Machine-learning estimates, not calculations

compound; functional; remark; work of separation [J/m²]
P6/mmm CoSn(10-10) on Im-3m K(110); ML-r²SCAN+rVV10; -; 1.1
Pt2Ge3(100) [Pnma]/Nb(110) [Im-3m]; ML-r²SCAN+rVV10; -; 3.7
LaCd(111) [Pm-3m]/La10Si8O3(10-10) [P6/mmm]; ML-r²SCAN+rVV10; -; 1.8
film of Sn(100) on SrSnO3(001); ML-r²SCAN+rVV10; this method failed a lab check: a work of adhesion's change between two substrates; 1.2
Fm-3m BaSe(100) on P63/mmc InGaO3(0001); ML-r²SCAN+rVV10; -; 0.7
WC(11-20) [P-6m2]/InTe(111) [Fm-3m]; ML-r²SCAN+rVV10; -; 1.9
film of Re(0001) on Ni2Si(101); ML-r²SCAN+rVV10; this method has passed no lab check, and failed one on pairs that react; 4.6
Tm(10-11) [P63/mmc]/ScAlCO(01-12) [R-3m]; ML-r²SCAN+rVV10; this method failed a lab check: work of separation; 2.4